# Machine-learning estimates for materials that may not exist (not simulated directly)

Q: What does ML-r2SCAN shifted to the HSE06 gap give for Ca3Cu2Ge4O14 [C2/c]?
A: The birefringence in the long-wavelength limit is 0.192.

Q: What does ML-r2SCAN+U shifted to the HSE06 gap give for Ac₄Co₃WO₁₂ [P1̄, triclinic]?
A: The birefringence in the long-wavelength limit is 0.0217.

Q: What does ML-r2SCAN+U shifted to the HSE06 gap give for Rb₃MnCo₂F₁₃ [P2₁, monoclinic]?
A: The birefringence in the long-wavelength limit is 0.035.

Task: estimate the ML-r2SCAN+U shifted to the HSE06 gap result for Li₆O₅F₇ [P1, triclinic].
Answer: birefringence in the long-wavelength limit 0.33

Task: estimate the ML-r2SCAN shifted to the HSE06 gap result for AuGaSiO5 [Cmcm].
Answer: birefringence in the long-wavelength limit 0.251

Q: What does ML-r2SCAN+rVV10 shifted to the HSE06 gap give for C₁₀H₉ClMg₄OSe [P1̄, triclinic]?
A: The birefringence in the long-wavelength limit is 0.197.

Q: What does ML-r2SCAN shifted to the HSE06 gap+SOC give for RbAuI2 [R-3m]?
A: The birefringence in the long-wavelength limit is 0.30.

Q: What does ML-r2SCAN+rVV10 shifted to the HSE06 gap give for KTaI6 [C2/c]?
A: The birefringence in the long-wavelength limit is 0.081.

Q: What does ML-r2SCAN shifted to the HSE06 gap give for Fr2RbKF4 [P2/m]?
A: The birefringence in the long-wavelength limit is 0.0038.

Q: What does ML-r2SCAN+rVV10 shifted to the HSE06 gap give for Zn₃Re₄Sn₉S₁₀N₃₀ [C2/m, monoclinic]?
A: The birefringence in the long-wavelength limit is 0.259.

Q: What does ML-r2SCAN shifted to the HSE06 gap give for Ba2CoN2 [C2/m]?
A: The birefringence in the long-wavelength limit is 0.46.

Q: What does ML-r2SCAN shifted to the HSE06 gap give for Pa2O5 [Cmcm]?
A: The birefringence in the long-wavelength limit is 0.118.

Task: estimate the ML-r2SCAN shifted to the HSE06 gap result for Cs2Na2HoSbCl6F4 [P1].
Answer: birefringence in the long-wavelength limit 0.057

Task: estimate the ML-r2SCAN+rVV10 shifted to the HSE06 gap result for Ag₂SiSe₂S [Cmc2₁, orthorhombic].
Answer: birefringence in the long-wavelength limit 0.118

Task: estimate the ML-r2SCAN+rVV10 shifted to the HSE06 gap result for C8H17Cl4Ta3O4Si [Ima2].
Answer: birefringence in the long-wavelength limit 0.073

Task: estimate the ML-r2SCAN+rVV10 shifted to the HSE06 gap result for Cs₂BeBr₂F₂ [I4/mmm, tetragonal].
Answer: birefringence in the long-wavelength limit 0.047